Estimates for ideal, clean interfaces

Task: estimate the estimated r²SCAN+rVV10 result for a L10 NbIr(110)/orthorhombic La3TaO7(100) junction (remark: this method failed a lab check: work of separation).
Answer: separation work 1.74 J/m²

Q: What does estimated r²SCAN+rVV10 give for a tetragonal InBi(001)/fcc Pt(111) junction?
A: The separation work is 1.72 J/m².

Q: What does estimated r²SCAN+rVV10 give for I4/mcm Ta5Si3(110) on P63/mcm Hf5Al3N(10-10)?
A: The separation work is 3.77 J/m².

Task: estimate the estimated r²SCAN+rVV10 result for Hf-terminated orthorhombic perovskite-structured SrHfO3(010) covered by Pb(111) (remark: this method failed a lab check: a work of adhesion's change between two substrates).
Answer: ideal work of separation (W_sep) 0.62 J/m²